Surrogate-model predictions

surrogate HSE06 run on alpha-Al2O3 [R-3c], In_Al-La_Al pair finished: fixed-charge binding energy (q = +1) = 0.24 eV
ML-HSE06 run on monoclinic ZrO2 [P21/c], Sc_Zr-V_Zr pair finished: reaction energy gain for Sc_Zr(-1) + v_Zr(-4) → Sc_Zr–v_Zr(-5) = -0.57 eV
ML-HSE06 run on 4H-SiC, nearest-neighbor pair of substitutional titanium on the silicon sublattice and a Pd_Si substitution finished: binding energy when E_F lies at the valence band's top = 0.08 eV
ML-HSE06 run on α-quartz SiO2, Zr_Si-N_i pair finished: binding energy (positive if they attract) (Zr_Si(0) + N_i(+1) → Zr_Si–N_i(+1)) = 0.49 eV
ML-predicted HSE06 run on ferroelectric orthorhombic HfO2, Hf on O's site next to La on Hf's site finished: binding energy at E_F = the host's own trapped hole's level = 0.98 eV
ML-predicted HSE06 run on diamond cubic Si [Fd-3m], interstitial Li atom with one S atom in place of a host Si atom as its nearest neighbour finished: pair binding energy for a Fermi level at mid-gap = 0.35 eV